Machine-learning estimates, not calculations

[estimated r²SCAN+rVV10] orthorhombic YGe(001)/trigonal MgO2H2(0001) (remark: this method failed a lab check: work of separation): interface separation energy = 0.83 J/m2
[estimated r²SCAN+rVV10] cubic CoSi(100)/hexagonal GaS(0001) (remark: this method failed a lab check: work of separation): interface separation energy = 0.71 J/m2
[estimated r²SCAN+rVV10] I41/amd YSi2(101) on Pmmn Ag3Sn(021): interface separation energy = 1.73 J/m2
[estimated r²SCAN+rVV10] rhombohedral MoS2(0001)/orthorhombic Bi2SiO5(110): interface separation energy = 0.24 J/m2
[estimated r²SCAN+rVV10] trigonal V6C5(0001)/rhombohedral PtCoO2(0001): interface separation energy = 6.72 J/m2
[estimated r²SCAN+rVV10] orthorhombic W2C(010)/cubic NbC(100): interface separation energy = 3.4 J/m2
[estimated r²SCAN+rVV10] Ta(110) deposited on Nb2C(01−12) (remark: this method has passed no lab check, and failed one on pairs that react): work of interfacial separation per unit area = 3.95 J/m2
[estimated r²SCAN+rVV10] monoclinic Te2O5(100)/rhombohedral CaSnO3(0001): interface separation energy = 0.89 J/m2
[estimated r²SCAN+rVV10] hexagonal ScB2(10-11)/monoclinic BaBiO3(111) (remark: this method failed a lab check: work of separation): interface separation energy = 4.18 J/m2
[estimated r²SCAN+rVV10] rhombohedral IrF3(01-12)/rhombohedral GaF3(01-12): interface separation energy = 2.19 J/m2
[estimated r²SCAN+rVV10] orthorhombic Cu2GeTe3(010)/tetragonal Y2BiO2(103): interface separation energy = 0.69 J/m2
[estimated r²SCAN+rVV10] cubic LaPd3(110)/tetragonal AuI(001) (remark: this method failed a lab check: work of separation): interface separation energy = 1.01 J/m2
[estimated r²SCAN+rVV10] cubic Co2MnSn(111)/cubic CuAu3(110): interface separation energy = 3.24 J/m2
[estimated r²SCAN+rVV10] tetragonal Zr5Te4(110)/cubic Ca(110): interface separation energy = 1.06 J/m2
[estimated r²SCAN+rVV10] orthorhombic Ni2Si(100)/tetragonal FePt(001): interface separation energy = 4.5 J/m2
[estimated r²SCAN+rVV10] hexagonal Tm(10-11)/rhombohedral Ni3C(01-12): interface separation energy = 4.27 J/m2
[estimated r²SCAN+rVV10] cubic TmAu(110)/orthorhombic Ag2BaSnS4(001) (remark: this method failed a lab check: work of separation): interface separation energy = 1.77 J/m2
[estimated r²SCAN+rVV10] hexagonal Zn(0001)/tetragonal Si3Ge(110) [diamond structure (100)] (remark: this method failed a lab check: work of separation): interface separation energy = 1.67 J/m2
[estimated r²SCAN+rVV10] La(111) deposited on W2B(101) (remark: this method has passed no lab check, and failed one on pairs that react): work of interfacial separation per unit area = 3.39 J/m2
[estimated r²SCAN+rVV10] hexagonal Ni3N(0001)/rhombohedral Pt2Te3(0001): interface separation energy = 1.97 J/m2
[estimated r²SCAN+rVV10] tetragonal ThOTe(001)/rhombohedral AgInO2(01-12): interface separation energy = 0.47 J/m2
[estimated r²SCAN+rVV10] tetragonal Bi2O2Te(103)/triclinic Mg2V2O7(001): interface separation energy = 0.71 J/m2
[estimated r²SCAN+rVV10] Sn(100) deposited on O-terminated PtCoO2(01−11) (remark: this method has passed no lab check, and failed one on pairs that react): work of interfacial separation per unit area = 1.89 J/m2
[estimated r²SCAN+rVV10] cubic K2S(110)/tetragonal Cu2ZnSiTe4(110): interface separation energy = 0.6 J/m2